Estimated by a model fitted to DFT

P21/m Ta2Se3(10-1) on R-3 Mo3Te4(01-12)
functional: ML-r2SCAN+rVV10
ideal work of separation: 0.52 J m-2

Cc Cu2GeS3(010) on F-43m CuCl(110)
functional: ML-r2SCAN+rVV10
ideal work of separation: 0.84 J m-2

HoRh (110)/Mo2C (010) interface
functional: ML-r2SCAN+rVV10
ideal work of separation: 3.57 J m-2

Pb (001) on YF3 (111)
functional: ML-r2SCAN+rVV10
remark: this method failed a lab check: a work of adhesion's change between two substrates
ideal work of separation: 0.31 J m-2

δ-NbN (100)/Pd3S (111) interface
functional: ML-r2SCAN+rVV10
ideal work of separation: 2.33 J m-2

Ti3SiC2 (10-12)/AuI (001) interface
functional: ML-r2SCAN+rVV10
remark: this method failed a lab check: work of separation
ideal work of separation: 0.73 J m-2

CuAu3 (100)/Sr3SiO (100) interface
functional: ML-r2SCAN+rVV10
remark: this method failed a lab check: work of separation
ideal work of separation: 2.22 J m-2

HoTl (110)/PrPt2 (111) interface
functional: ML-r2SCAN+rVV10
ideal work of separation: 2.8 J m-2

SmRh (100)/TlCl (100) interface
functional: ML-r2SCAN+rVV10
remark: this method failed a lab check: work of separation
ideal work of separation: 1.33 J m-2

HgIn (11-20)/Li2PdO2 (001) interface
functional: ML-r2SCAN+rVV10
remark: this method failed a lab check: work of separation
ideal work of separation: 0.53 J m-2

Pt2Si (101)/Nb (110) interface
functional: ML-r2SCAN+rVV10
ideal work of separation: 3.86 J m-2

Ag (111)/Tm2O2S (0001) interface
functional: ML-r2SCAN+rVV10
remark: this method failed a lab check: work of separation
ideal work of separation: 0.91 J m-2

Ir3Ge7 (100)/PtGeSe (010) interface
functional: ML-r2SCAN+rVV10
remark: this method failed a lab check: work of separation
ideal work of separation: 1.43 J m-2

Hf (0001)/Ac (100) interface
functional: ML-r2SCAN+rVV10
ideal work of separation: 2.26 J m-2

Pnma Ir2Si(010) on I-42d ZnSnSb2(110)
functional: ML-r2SCAN+rVV10
remark: this method failed a lab check: work of separation
ideal work of separation: 2.01 J m-2

InS (010)/CsF (110) interface
functional: ML-r2SCAN+rVV10
ideal work of separation: 0.23 J m-2